SiSe [Pnma], (111) surface | ML-r²SCAN | surface energy: 0.11 J/m2
interface of La₀.₅Bi₀.₅Al₀.₇₅Sc₀.₂₅O₃ with SrSnₓTi₁₋ₓO₃ (x = 0.25), coherently strained to (001)-oriented LaAl₀.₇₅Ga₀.₂₅O₃ | an ML model of a dielectric-dependent hybrid + spin-orbit coupling (remark: this method failed a lab check) | electron barrier from the first layer into the second: -0.75 eV
Ag₄NiTeO₆ [P-1, triclinic] | ML-r2SCAN+U | bulk modulus: 101 GPa
ordered Sc₂Se₀.₅S₂.₅ [Cm, monoclinic] | ML-r²SCAN | mean electron mass: 0.51 m_e
tantalum tungsten nitride (TaWN) [P4/nmm, tetragonal] | ML-r2SCAN, quasi-harmonic to first order | mean linear thermal expansion at 300 K by r2SCAN: 5.1 10⁻⁶/K
Mg₄Sc₆Mo₆In₂C₉ [C2/m, monoclinic], (001) surface | an ML model of the study of adsorption in HSE06+D4 (starting from r2SCAN's structures) | adsorption energy of O by HSE06+D4: -1.04 eV
intermetallic OsBe₂Sc₄ [Cmcm, orthorhombic] | ML-r²SCAN | energy of formation: -0.23 eV/atom
single-layer phosphorene supported on Re(0001) | ML-r2SCAN+rVV10 with HSE06 band edges (remark: this method failed a lab check) | electron barrier: 0.54 eV
thallium zirconium chloride (Tl₂ZrCl₆) [Fm-3m, cubic], Zr vacancy (VZr) | ML-r2SCAN+rVV10 with HSE06 band edges (remark: further charges may be stable) | transition level above valence band (+1/0): 0.97 eV
intermetallic Rh₂Pt₃ [C2/c, monoclinic], neutral Rh vacancy (VRh), under rhodium-rich conditions | ML-r²SCAN | defect formation energy: 1.03 eV
gallium zirconium oxide (Ga₂ZrO₃) [P-3, trigonal] | ML-r²SCAN | predicted band gap: 0.00 eV
Y₅Si₃ on a 4H-SiC(0001) substrate | ML-r²SCAN | interface energy: 1.52 J/m²